Values estimated by a neural network for possibly hypothetical materials

crystal & space group & functional & formation energy from the elements [eV/atom] \\
\hline
Y3AgAl3Si2 & P-62m & ML-r2SCAN meta-GGA & -0.65 \\